Surrogate-model predictions

Task: estimate the surrogate r²SCAN+rVV10 result for Hf₃Ge₂(110)/magnesium diboride (101̄1).
Answer: work of separation 3.08 J/m2

Task: estimate the surrogate r²SCAN+rVV10 result for LaAsTe(001)/aluminum antimonide (111)B.
Answer: work of separation 1.19 J/m2